## silica in #123, O self-interstitial, in the growth that favours it most
ML-r2SCAN with HSE06 band edges results
remark: further charges may be stable
energy of formation for net charge 0 with the electron chemical potential at the VBM: 3.90 eV

## ordered SrSn0.25Ge1.75 in #119, H interstitial defect, in the growth that favours it most
ML-r2SCAN with HSE06 band edges results
remark: further charges may be stable
energy of formation for net charge 0 with the electron chemical potential at the VBM: 1.46 eV

## hafnium disulfide in #227, Ta on the Hf site, in the growth that favours it most
ML-r2SCAN with HSE06 band edges results
remark: further charges may be stable
energy of formation for net charge 0 with the electron chemical potential at the VBM: 0.44 eV

## Cu2BeSnSe4 in I-4, Al on Be's site, in the growth that favours it most
ML-r2SCAN with HSE06 band edges results
remark: further charges may be stable
energy of formation for net charge 0 with the electron chemical potential at the VBM: 0.89 eV

## Ag2CdSiSe4 in #7, H interstitial defect, in the growth that favours it most
ML-r2SCAN with HSE06 band edges results
remark: further charges may be stable
energy of formation for net charge 0 with the electron chemical potential at the VBM: 2.14 eV

## gallium phosphide in #186, Si on the Ga site, in the growth that favours it most
ML-r2SCAN+rVV10 with HSE06 band edges results
remark: further charges may be stable
energy of formation for net charge 0 with the electron chemical potential at the VBM: 1.33 eV

## TaON in C2/m, Co on Ta's site, in the growth that favours it most
ML-r2SCAN with HSE06 band edges results
remark: further charges may be stable
energy of formation for net charge 0 with the electron chemical potential at the VBM: 5.92 eV

## MgIn2SnAs4 in #121, Zn on the In site, in the growth that favours it most
ML-r2SCAN+rVV10 with HSE06 band edges results
remark: further charges may be stable
energy of formation for net charge 0 with the electron chemical potential at the VBM: 0.96 eV

## KLi4NbO5 in #2, F on the O site, in the growth that favours it most
ML-r2SCAN with HSE06 band edges results
remark: further charges may be stable
energy of formation for net charge 0 with the electron chemical potential at the VBM: 1.53 eV

## BaMg5Sb4 in #164, Mg-on-Ba antisite defect, in the growth that favours it most
ML-r2SCAN+rVV10 with HSE06 band edges results
remark: further charges may be stable
energy of formation for net charge 0 with the electron chemical potential at the VBM: 0.31 eV

## Sn8Ge8Te7Se2S7 in #1, F on the Se site, in the growth that favours it most
ML-r2SCAN+rVV10 with HSE06 band edges results
remark: further charges may be stable
energy of formation for net charge 0 with the electron chemical potential at the VBM: 1.31 eV

## ordered Mg0.5Zn0.5S in #33, S-on-Zn antisite defect, in the growth that favours it most
ML-r2SCAN+rVV10 with HSE06 band edges results
remark: further charges may be stable
energy of formation for net charge 0 with the electron chemical potential at the VBM: 2.35 eV

## AgIn5O8 in #111, H interstitial defect, in the growth that favours it most
ML-r2SCAN+rVV10 with HSE06 band edges results
remark: further charges may be stable
energy of formation for net charge 0 with the electron chemical potential at the VBM: 0.42 eV

## CdIn4P4Se in R3m, As on Se's site, in the growth that favours it most
ML-r2SCAN+rVV10 with HSE06 band edges results
remark: further charges may be stable
energy of formation for net charge 0 with the electron chemical potential at the VBM: 1.10 eV

## P2TeS6 in #146, F on the S site, in the growth that favours it most
ML-r2SCAN+rVV10 with HSE06 band edges results
remark: further charges may be stable
energy of formation for net charge 0 with the electron chemical potential at the VBM: 0.98 eV

## CaAl2O(BO3)2 in R-3c, Ti on Ca's site, in the growth that favours it most
ML-r2SCAN with HSE06 band edges results
remark: further charges may be stable
energy of formation for net charge 0 with the electron chemical potential at the VBM: 2.59 eV